Estimates, from a fitted model

Columns: ML-estimated ionization potential I_p [electron volts]; ML-estimated compression modulus [GPa]; ML-estimated θ_D [K]
SnH5CCl3N2, 6.8, 11, 200
Cu1.95Li0.05SnS3 (copper lithium tin sulfide), 5.5, 68, 284
Co0.75Ge0.25Sb2, 4.9, 100, 307
Ag1.8Li0.2SiS3, 6.5, 51, 225
Zr0.95Ge0.05S2, 6.9, 38, 277
Zn0.2Co3Sn1.8S2 (zinc cobalt tin sulfide), 5.0, 110, 345
Te0.97S0.03, 5.4, 20, 150
PSe7IBr6, 6.3, 12, 125
BaTiN2 (barium titanium nitride), 3.5, 100, 381
ordered Al0.75Ga0.25Sb0.5As0.5, 5.3, 65, 324
SnH17SBr6N5, 6.4, 15, 220
ordered GaGeSe0.5S0.5, 5.4, 37, 246
MgCd2As2, 5.0, 56, 231
orthorhombic K5GeP3 [Pnma, no. 62], 2.4, 21, 234
SrNd2ZnS5 (strontium neodymium zinc sulfide), 6.3, 67, 291
CH6SeTbCl3, 6.4, 16, 205